Machine-learning estimates for real and hypothetical materials (not calculations):

## ScTbNp₂P₄ [P2/m]
ML-r²SCAN results
remark: 4f moments left out
spin polarisation at Fermi level: 43 %

## Cs₃BP₂(1 0 1̄) slab [P2₁/c], from the bulk band edges
ML-r2SCAN+rVV10 results
electron affinity: 0.72 eV

## Y2BeMnO6 [C2/m]
ML-r2SCAN+U results
distance to the next valence band of its spin: 0.106 eV

## AgCuPtPd₃Y₃ [P6/mmm]
ML-r²SCAN results
highest plasma frequency: 4.17 eV